Q: What does ML-r²SCAN with HSE06 band edges give for a hafnium vacancy defect (VHf) in PbHf3Sr4O12 [P-1] (in the growth that favours it most) (remark: further charges may be stable)?
A: The formation energy (EF = Eg/2) is 4.68 eV.